## Ti5Ni3Ge2OsRh6 in P1
ML-r2SCAN meta-GGA results
estimated band gap in the presence of spin-orbit coupling: 0.00 eV